Calculated results with some random noise added

Within approximate DFT-HSE06, the complex formed by potassium substituting for tin and yttrium substituting for tin (K_Sn–Y_Sn) in α-tin monoxide (space group P4/nmm, #129) is found to have a binding energy (positive if they attract) (Fermi level at the valence band's top) of 0.45 eV.

Within approximate DFT-HSE06, a vacancy of O next to a vacancy of Ti in rutile TiO2 (space group P42/mnm) (remark: sensitive to the host's soft mode; the host may rearrange around v_O–v_Ti(+2); a lower state of v_O–v_Ti(+2) may be missing; the host may rearrange around v_Ti(0)) is found to have a binding energy (positive if they attract) (Fermi level at the host's own trapped hole's level) of 0.22 eV.